We used a machine-learned model to estimate what the named method would give for every value below; these are not calculations or measurements. Some random noise has been added.

For substitutional Hf and Ru at a site normally held by Ge on neighbouring sites in germanium, we find the estimated HSE06 association energy (energy released on pairing, with all species neutral) to be 1.1 eV.
With exchange and correlation described by estimated HSE06, the pair stabilization energy (energy saved by combining two neutral defects into a neutral complex) for the Na-on-Ge substitution as a nearest neighbour of the Pd_Si substitutional defect in SiGe is about 1.88 eV.
For a vacant site bordered by two N and one As in substitutional positions in Ge (Fd-3m), the vacancy-dopant cluster binding energy (amount by which the neutral cluster lies below all its isolated neutral parts) at the estimated HSE06 level of theory is about 4.57 eV.
Going by estimated HSE06, the binding energy (drop in energy from two distant neutral defects to one neutral pair) for the first-neighbour pair formed by Sr on the Ge sublattice and the F_Si substitutional defect in SiGe should be about 3.98 eV.
For the binding energy of the added interstitial of the complex formed when a single Co interstitial joins the vacancy-centred Te3V cluster in Si (Fd-3m) (remark: all defects neutral), estimated HSE06 yields 1.5 eV.
What does estimated HSE06 give for the neutral-interstitial binding energy of the defect in silicon made by adding interstitial Mn to the vacancy-centred Zn4V cluster? 1.91 eV.
With estimated HSE06, the binding energy (cost of moving the two defects far apart, all species neutral) for the 1NN complex of substitutional O on the Ge site with Zn substituting for Ge in Ge (Fd-3m) is 1.5 eV.
Entry for a single Mn interstitial attached to the SeV cluster in germanium (remark: all defects neutral): estimated HSE06 stepwise interstitial binding energy = about 3.43 eV.
The short answer is that the estimated HSE06 trapping energy (energy released when the neutral cluster binds one more neutral interstitial) for interstitial Cr held at the Mg4V complex in germanium is 2.40 eV.
Question: For an interstitial Cu atom as a nearest neighbour of one vanadium atom in place of a host Ge atom in Ge, what is the binding energy (drop in energy from two distant neutral defects to one neutral pair) in estimated HSE06? Answer: about 1.6 eV.
The estimated HSE06 value of the pairing energy (isolated neutral defects minus neutral pair, positive if bound) for C occupying one Si site paired with a single Li atom replacing Si at nearest-neighbour distance in SiGe (F-43m) is about 0.28 eV.
In the estimated HSE06 description of the nearest-neighbour configuration of C occupying one Ge site and Al at an interstitial site in SiGe, ordered as zinc blende (the real alloy is random), the complex binding energy (sum of the two neutral formation energies minus that of the neutral pair) is 1.25 eV.
For the binding energy of the added interstitial of an interstitial Nb atom attached to the dopant-decorated vacancy S4V in Si (remark: all defects neutral), estimated HSE06 yields 0.97 eV.
The value we adopt for the estimated HSE06 attachment energy (one extra neutral interstitial joining a neutral cluster, positive if bound) of C at an interstitial site trapped by a dopant-vacancy complex of composition As4V in Si (Fd-3m) is 0.4 eV.
The value we adopt for the estimated HSE06 pairing energy (isolated neutral defects minus neutral pair, positive if bound) of one Fe atom in an interstitial position adjacent to interstitial Pt in germanium is about 1.41 eV.
For the neutral-pair binding energy of SiGe, ordered as zinc blende (the real alloy is random) containing a single W atom replacing Ge and interstitial Al as nearest neighbours, estimated HSE06 yields 2.6 eV.
For the Fe_Ge substitutional defect and Cu at a site normally held by Si on neighbouring sites in SiGe, ordered as zinc blende (the real alloy is random), estimated HSE06 gives the neutral binding energy (referenced to the two isolated neutral defects, positive if pairing is favoured) as 0.43 eV.
